Crystal & Symmetry & Method & Optical absorption coefficient for vertical transitions at a wavelength of 589 nm [per μm] \\
\hline
MnAlF5 & Immm & ML-r2SCAN+U shifted to the HSE06 gap & 0 \\
Li2AcAmF8 & I-4, #82 & ML-r2SCAN shifted to the HSE06 gap & 0 \\